Machine-learning estimates, not calculations

Q: What does ML-HSE06 give for a single Cl atom replacing O paired with the Hf-on-Al substitution at nearest-neighbour distance in theta-Al2O3?
A: The binding energy (Fermi level at mid-gap) is -0.65 eV.